TiO₂(101) (I4₁/amd) covered by BeTe(100) | ML-r2SCAN+rVV10 with HSE06 band edges | VBO (film relative to the substrate): 3.29 eV